Surrogate-model predictions

When an interstitial C atom and one S atom in place of a host O atom on neighbouring sites in monoclinic HfO2 is calculated with ML-estimated HSE06, the pair binding energy (S_O(0) + C_i(+4) → S_O–C_i(+4)) is 0.97 eV.
We ran surrogate HSE06 on a complex of Cl substituting for C and a Na interstitial in 4H-SiC and found that its neutral binding energy is 1.47 eV.